Estimates, from a fitted model

Columns: ML-estimated modulus of compression [GPa]; ML-estimated Debye temperature [kelvin]; ML-estimated total thermal conductivity [W/(cm K)]; ML-estimated tensile modulus [gigapascals]
Na0.54Ca0.2Mg0.46Ti0.8Si2O6: 121, 640, 0.0298, 157
AlHS2: 28.1, 350, 0.068, 47.1
MoC: 351, 760, 1.30, 546
La2Ga3 (P4/m): 64, 280, 0.0494, 93
CH4Cs4O6I: 18.4, 160, 0.0063, 19.7
In3Mo5: 159, 330, 0.145, 197
Re0.05Ru0.95O2: 277, 560, 0.244, 270
PdGe0.95P0.05: 137, 300, 0.222, 133
Pr2Ru3Si5: 146, 390, 0.072, 200
KCaF3: 50, 420, 0.0444, 70
Ba2VWO6: 163, 430, 0.0326, 208
MnFePt: 155, 320, 0.331, 187
AlWC: 232, 450, 0.204, 307
PdSb3: 83, 210, 0.121, 88
Ca3Fe4O9: 139, 510, 0.062, 160
MgZn(SiO3)2 (C2/c, No. 15): 123, 640, 0.0498, 184
Ba4GeO6: 76, 290, 0.0120, 89
Be3Sc2Si6O18: 166, 760, 0.074, 207
Na4MnH6C6Nb6O3: 108, 440, 0.067, 162
PbCo0.01Fe0.99BO4: 82, 340, 0.0288, 91
CrCuPt: 171, 320, 0.263, 197
HfSb3: 80, 240, 0.111, 105
Ag2PRuO5: 88, 270, 0.0144, 68
VPdO2 (R-3m, No. 166): 185, 440, 0.60, 188
GdFe4Ge2: 122, 350, 0.059, 153
SbAs0.8P0.2O4: 39.4, 280, 0.0195, 54
Co3As2O8: 90, 410, 0.0358, 99
LaCr2SbAs2: 77, 290, 0.0220, 120
Co0.82Rh2.18O4: 208, 410, 0.086, 161
Na3Rh: 21.0, 200, 0.438, 19.7
GaC: 134, 540, 0.224, 222
Fe1.16Ga1.84O4: 193, 520, 0.057, 185